Machine-learning estimates, not calculations

the sodium bromide (100) [Fm$\bar{3}$m]/magnesium stannide (111) [Fm$\bar{3}$m] interface was studied in ML-predicted r2SCAN+rVV10, where its work of separation equals 0.42 J/m².
the tantalum arsenide (103) [I4$_1$md]/silver(111) [Fm$\bar{3}$m] interface was studied in ML-predicted r2SCAN+rVV10, where its work of separation equals 1.53 J/m².
Within ML-predicted r2SCAN+rVV10, the dirhodium phosphide (110) [Fm$\bar{3}$m]/silver subfluoride (10$\bar{1}$0) [P$\bar{3}$m1] interface is found to have a work of separation of 1.69 J/m².
Within ML-predicted r2SCAN+rVV10, the Zr$_5$Te$_4$(110) [I4/m]/titanium trialuminide (001) [I4/mmm] interface is found to have a work of separation of 1.91 J/m².
Pm-3m LaSn3(111) on F-43m AlP(111)A was studied in ML-predicted r2SCAN+rVV10 (remark: this method failed a lab check: work of separation), where its work of separation equals 1.38 J/m².
the hafnium(0001) [P6$_3$/mmc]/lanthanum rhodate (100) [Pnma] interface was studied in ML-predicted r2SCAN+rVV10 (remark: this method failed a lab check: work of separation), where its work of separation equals 6.43 J/m².
Within ML-predicted r2SCAN+rVV10, the FeNi(101) [P4/mmm]/Cu$_2$CdSiS$_4$(010) [Pmn2$_1$] interface (remark: this method failed a lab check: work of separation) is found to have a work of separation of 1.29 J/m².
Cu(001) on LaScO3(100) (orthorhombic perovskite structure) was studied in ML-predicted r2SCAN+rVV10 (remark: this method failed a lab check: a work of adhesion's change between two substrates), where its work of separation equals 1.23 J/m².
Within ML-predicted r2SCAN+rVV10, the sodium iodide (110) [Fm$\bar{3}$m]/strontium cyanamide (01$\bar{1}$2) [R$\bar{3}$m] interface is found to have a work of separation of 0.38 J/m².
Within ML-predicted r2SCAN+rVV10, the FeNi$_3$(100) [Pm$\bar{3}$m]/molybdenum dioxide (001) [P4$_2$/mnm] interface is found to have a work of separation of 3.09 J/m².
the platinum manganese (110) [P4/mmm]/TiGa$_3$(001) [I4/mmm] interface was studied in ML-predicted r2SCAN+rVV10, where its work of separation equals 3.62 J/m².
Pm-3m BaNbO3(100) on I4/mcm Co2B(101) was studied in ML-predicted r2SCAN+rVV10, where its work of separation equals 3.03 J/m².
Within ML-predicted r2SCAN+rVV10, the tantalum dioxide (100) [P4$_2$/mnm]/tungsten carbide (10$\bar{1}$0) [P$\bar{6}$m2] interface is found to have a work of separation of 2.14 J/m².
Within ML-predicted r2SCAN+rVV10, the YGa$_2$(10$\bar{1}$1) [P6/mmm]/ruthenium aluminide (100) [Pm$\bar{3}$m] interface is found to have a work of separation of 4.56 J/m².
zinc(0001) deposited on rutile-structured magnesium fluoride (101) was studied in ML-predicted r2SCAN+rVV10 (remark: this method failed a lab check: a work of adhesion's change between two substrates), where its work of separation equals 0.31 J/m².
C2/m Nb2Se(001) on Im-3m Mo(100) was studied in ML-predicted r2SCAN+rVV10, where its work of separation equals 2.73 J/m².